Estimates for ideal, clean interfaces

When an orthorhombic TiB(210)/orthorhombic IrSi(101) stack is calculated with estimated r2SCAN+rVV10, the work of separation is 3.68 J/m².

When a rhombohedral LaAlO3(01-12)/cubic MgS(100) stack is calculated with estimated r2SCAN+rVV10, the work of separation is 1.12 J/m².

When I4/mcm Cr5B3(112) on Im-3m K(111) is calculated with estimated r2SCAN+rVV10, the work of separation is 1.51 J/m².

When a hexagonal Hf(0001)/cubic TiTc(111) stack is calculated with estimated r2SCAN+rVV10, the work of separation is 4.75 J/m².

When a tetragonal TaO2(100)/hexagonal Be(0001) stack is calculated with estimated r2SCAN+rVV10, the work of separation is 1.68 J/m².

When a tetragonal TeO2(101)/cubic GaN(110) stack is calculated with estimated r2SCAN+rVV10, the work of separation is 1.17 J/m².

When Co(0001) on TaC(110) (rock salt structure) is calculated with estimated r2SCAN+rVV10 (remark: this method has passed no lab check, and failed one on pairs that react), the work of separation is 4.5 J/m².

When a cubic YAg(110)/orthorhombic YF3(010) stack is calculated with estimated r2SCAN+rVV10 (remark: this method failed a lab check: work of separation), the work of separation is 0.86 J/m².